Estimates for ideal, clean interfaces

| Crystal | Theory | Remark | Work of separation [J/m²] |
|---|---|---|---|
| orthorhombic V6Si5 (011)/orthorhombic Pt2Ge3 (100) | ML-estimated r²SCAN+rVV10 | - | 3.05 |
| cubic TiW (100) [bcc (100)]/hexagonal titanium monoselenide (10-10) | ML-estimated r²SCAN+rVV10 | - | 2.41 |
| hexagonal titanium (10-11)/rhombohedral gallium oxide (10-11) | ML-estimated r²SCAN+rVV10 | this method failed a lab check: work of separation | 4.17 |
| CrB-type nickel monoboride (010)/hexagonal niobium diselenide (0001) | ML-estimated r²SCAN+rVV10 | - | 1.28 |
| orthorhombic lead zirconate (001)/rock-salt potassium hydride (100) | ML-estimated r²SCAN+rVV10 | - | 1.51 |
| Pt3Sn (111) bonded to B-terminated magnesium diboride (10−14) | ML-estimated r²SCAN+rVV10 | this method has passed no lab check, and failed one on pairs that react | 2.98 |
| hexagonal aluminum nitride (0001)A/trigonal tin disulfide (0001) | ML-estimated r²SCAN+rVV10 | - | 1.2 |
| C15 ScNi2 (110)/tetragonal KInTe2 (110) | ML-estimated r²SCAN+rVV10 | this method failed a lab check: work of separation | 2.08 |
| L12 trinickel silicide (100)/orthorhombic bismuth metasilicate (100) | ML-estimated r²SCAN+rVV10 | this method failed a lab check: work of separation | 2.08 |
| cubic ScAuSn (100)/anti-Ruddlesden-Popper Ca4P2O (001) | ML-estimated r²SCAN+rVV10 | - | 1.58 |
| tetragonal tantalum tetratelluride (110)/fcc copper (111) | ML-estimated r²SCAN+rVV10 | - | 1.12 |
| P4/mmm FePt(100) on Pnnm Zr2Se(100) | ML-estimated r²SCAN+rVV10 | - | 3.39 |